Estimated by a model fitted to DFT

estimated HSE06 run on wurtzite ZnO (P63mc), As at a site normally held by Zn adjacent to I occupying one O site finished: binding energy for E_F pinned at mid-gap = -0.53 eV
ML-estimated HSE06 run on zinc-blende SiC, Al on the Si sublattice next to substitutional Ge on the C site (remark: shallow levels aren't counted) finished: transition level above valence band (+1/0) = 0.36 eV
ML-estimated HSE06 run on SiGe, ordered as zinc blende (the real alloy is random), nearest-neighbor pair of an extra, interstitial sodium atom and gallium substituting for germanium finished: neutral binding energy = 1.58 eV
estimated HSE06 run on bulk 2H-MoS2, Hf on Mo's site next to P on S's site finished: binding energy (positive if they attract) (between neutral defects) = 0.4 eV
surrogate HSE06 run on silicon, first-neighbour pair formed by interstitial Si and the Li interstitial (remark: shallow levels aren't counted) finished: transition level above valence band (+3/+1) = 0.13 eV
surrogate HSE06 run on β-Ga2O3 (C2/m), Hf atom occupying a Ga site beside Hf replacing a Ga atom finished: charge-conserving binding energy for Hf_Ga(+1) + Hf_Ga(+1) → Hf_Ga–Hf_Ga(+2) = -0.32 eV
estimated HSE06 run on monoclinic ZrO2, interstitial C next to the F_i defect finished: charge-conserving binding energy for C_i(+1) + F_i(-1) → C_i–F_i(0) = 0.75 eV
ML-HSE06 run on zinc-blende GaP, Te_P-Zr_Ga pair (remark: shallow levels aren't counted) finished: +2/+1 charge-state transition energy above the VBM = 1.26 eV
surrogate HSE06 run on monoclinic HfO2, N interstitial beside a Cr interstitial (remark: shallow levels aren't counted) finished: transition level above valence band (+3/+2) = 1.8 eV
ML-HSE06 run on 2H-WSe2, C at a site normally held by W in the first coordination shell of substitutional C on the Se site finished: E_B (neutral) = 0.49 eV
ML-predicted HSE06 run on beta-Si3N4, In on Si's site next to interstitial C (remark: shallow levels aren't counted) finished: E(-1/-2) − E_VBM = 4.19 eV
ML-estimated HSE06 run on anatase TiO2, Fe interstitial carrying total charge 0 finished: kinetic barrier to long-range diffusion = 0.73 eV
ML-estimated HSE06 run on cubic Y2O3 (Ia-3), Hf_Y substitution beside Cl substituting for O (remark: shallow levels aren't counted) finished: position of the -1/-2 level above the VBM = 5.65 eV
ML-predicted HSE06 run on zinc-blende BAs, substitutional P on the B site adjacent to Fe substituting for B (remark: shallow levels aren't counted) finished: (+1/0) level measured from the valence band maximum = 1.38 eV
ML-predicted HSE06 run on 2H-WS2 (P63/mmc), single Se atom replacing S directly beside Se on the S sublattice finished: binding energy of the neutral pair = -0.1 eV
surrogate r2SCAN run on Al2O3 (C2/m), Lu migration by the interstitial mechanism, θ-phase, charge +1 finished: migration energy = 1.55 eV
ML-estimated HSE06 run on diamond, Sb atom occupying a C site next to an extra, interstitial Na atom (remark: shallow levels aren't counted) finished: energy of the +2/0 transition below the conduction band bottom = 0.98 eV
estimated HSE06 run on alpha-quartz SiO2 (P3221), P_Si-S_O complex finished: binding energy of the neutral pair = 0.74 eV
estimated r2SCAN run on ZnS, +3 state of Co interstitial, zinc-blende finished: rate-limiting migration barrier = 1.04 eV
ML-estimated r2SCAN run on GeO2, C atom at an interstitial site in the +2 charge state, α-quartz finished: migration barrier = 1.35 eV
ML-r2SCAN run on zircon, ZrSiO4, Al_int^+1 finished: diffusion barrier = 1.24 eV
estimated HSE06 run on wurtzite GaN, O on N's site next to interstitial Be finished: binding energy (attraction positive) for O_N(+1) + Be_i(+2) → O_N–Be_i(+3) = -1.23 eV
ML-r2SCAN run on Ti (P63/mmc), Be migration by the vacancy mechanism, hcp, on Ti's site, paired with a vacancy of Ti finished: diffusion barrier = 0.9 eV
ML-estimated r2SCAN run on In0.5Ga0.5As, with In and Ga in alternate (001) planes (the real alloy is mostly random), interstitial Ti atom with charge 0 finished: hopping barrier for long-range diffusion = 0.9 eV
estimated r2SCAN run on ZnTe (F-43m), diffusing B interstitials carrying total charge +3, zinc-blende finished: migration barrier = 0.77 eV
ML-estimated HSE06 run on fluorite CeO2, H at an interstitial site next to the Zr_Ce substitutional defect (remark: shallow levels aren't counted) finished: thermodynamic +1/0 level above the valence band = 3.39 eV
ML-HSE06 run on hexagonal La2O3, nearest-neighbor pair of interstitial Fe and an Y atom occupying a La site finished: E_B (neutral) = 0.25 eV
ML-predicted r2SCAN run on orthorhombic YF3, interstitial Ta in charge state +5 finished: diffusion barrier = 2.56 eV
surrogate r2SCAN run on LiTaO3 (R3c), Si interstitial, q = +4, rhombohedral finished: energy barrier for diffusion (excluding formation) = 2.45 eV
estimated HSE06 run on HfZrO4 (Pc), C_O substitutional defect with the Zn_Hf substitutional defect as its nearest neighbour, an ordered alloy finished: neutral binding energy = 6.19 eV
estimated HSE06 run on zircon-type HfSiO4, complex of boron in place of one silicon atom and a F_i interstitial (remark: shallow levels aren't counted) finished: transition level above valence band (0/-1) = 2.15 eV
ML-HSE06 run on ZB GaAs, Cr at an interstitial site in the first coordination shell of a vacant Ga site finished: reaction energy gain for v_Ga(-1) + Cr_i(+1) → v_Ga–Cr_i(0) = 1.93 eV